This document contains no calculations or measurements, only machine-learned estimates of what each named method would give. Some random noise has been added.

Turning to the Fe(110)/rutile-structured ZnF2(110) interface with C at an areal density of 9.7 nm^-2 (remark: this method failed a lab check: a work of adhesion's change between two substrates), the ML-r2SCAN+rVV10 impurity-modified work of separation amounts to about 1.3 J/m².
If you need the relaxed separation work (lower of the values for leaving the impurity on the film or on the substrate) for TaN(110) (rock salt type) covered first with O at an areal density of 12.2 nm^-2 and then with CuAu(101) (remark: not checked against measurements), ML-r2SCAN gives 0.25 J/m².
For the O interstitial where Pd2Ge meets Si(111) (remark: an idealized interface), ML-r2SCAN gives the best-site segregation energy (interface minus semiconductor interior) as -0.16 eV.
For the La(111)/rock salt-structured TiN(001) junction incorporating 7.3 N atoms per square nanometre (remark: this method has passed no lab check, and failed one on pairs that react), the relaxed separation work (lower of the values for leaving the impurity on the film or on the substrate) expected from ML-r2SCAN+rVV10 is about 0.8 J/m².
Density functional theory with ML-r2SCAN+rVV10 puts the film-substrate work of separation (including relaxation, with the impurity remaining on the surface where it is more stable) for the Pt(111)/B-terminated rhenium diboride-structured ReB2(0001) interface after the addition of H at 0.71 monolayer coverage (remark: this method has passed no lab check, and failed one on pairs that react) at 2.6 J/m².
Modelling a defect pair of substitutional oxygen on the arsenic site and a hydrogen interstitial in gallium arsenide (GaAs) with ML-HSE06, one finds that the E$_b$ (neutral defects, positive means attraction) is 1.53 eV.
